Predictions of a model fitted to DFT (not simulated directly):

Crystal & Symmetry & Case & Method & Remark & Result \\
\hline
amorphous zirconium-titanium-silicon (50 at.% Zr, 37 at.% Ti and 13 at.% Si) & - & - & ML-r2SCAN meta-GGA & a learned potential made the glass; the modulus is about 15% above a fully relaxed glass's & elastic modulus 91 GPa \\
LuIr on an amorphous Al$_2$O$_3$ substrate & - & - & ML-r2SCAN meta-GGA & a learned potential made the glass; this method failed a lab check & metal gate effective work function 3.66 eV \\
Pnma CaMnO3(001) on P63mc CdSe(10-10) & - & - & ML-r²SCAN+rVV10 & this method failed a lab check & work of interfacial separation 0.73 J m-2 \\
Sr6Y4Ga2Ge3Pt10 & P31m & - & ML-r2SCAN meta-GGA & - & plasma frequency ω$_p$ 2.79 eV \\
FeRhO$_4$ (0 1 0) & Cmmm & - & ML-r2SCAN meta-GGA & - & surface energy 0.71 J m-2 \\
carbon & P6$_3$/mmc & dilute Bi solute & ML-r²SCAN+rVV10 & - & solution energy referenced to the solute's elemental chemical potential 7.61 eV \\
CsLi$_{14}$PuCrO$_{10}$ & P3m1 & - & ML-r2SCAN meta-GGA & - & estimated band gap E$_g$ 0.67 eV \\
Ba$_2$ZnAg & R3m & - & ML-r²SCAN+rVV10 & - & plasma frequency ω$_p$ 3.03 eV \\
titanium pyrophosphate & Pa$\bar{3}$ & - & ML-r2SCAN meta-GGA & - & clamped-ion permittivity ε$_∞$ computed with the r2SCAN functional 3.37 \\
BaRu$_2$H$_6$ & Fd$\bar{3}$m & H self-interstitial (H$_{i}$), growth conditions giving the lowest defect formation energy & ML-r²SCAN with HSE06 band edges & further charges may be stable & defect formation enthalpy with the Fermi energy at midgap 0.86 eV \\
amorphous B73C15N12 at 1.921 g/cm³ & - & - & ML-r²SCAN+rVV10 & a learned potential made the glass & formation energy per atom 0.09 eV atom⁻¹ \\
amorphous Hf$_{21.2}$Al$_{12.3}$Y$_5$O$_{48}$N$_{13.5}$ & - & - & ML-r²SCAN+rVV10 & a learned potential made the glass & mass density ρ$_m$ 7.43 g cm⁻³ \\
amorphous Ti$_{17.8}$Si$_{12.2}$Mg$_{4.9}$O$_{65}$ & - & - & ML-r2SCAN meta-GGA & a learned potential made the glass & formation energy per atom -2.95 eV atom⁻¹ \\
Y8RhCu2 & C2/m & - & ML-r2SCAN meta-GGA & - & plasma frequency ω$_p$ 1.91 eV \\
hexagonal BeO(11$\bar{2}$0) on top of cubic PbSe(110) & - & - & ML-r²SCAN+rVV10 with HSE06 band edges & - & valence-band edge of BeO above that of PbSe -3.80 eV \\
CuTi$_{16}$Sn$_3$O$_{40}$ & P1 & Cu and Sn on each other's sites, charge: 0 & ML-r2SCAN meta-GGA & - & site-exchange energy for two neighboring atoms 0.11 eV \\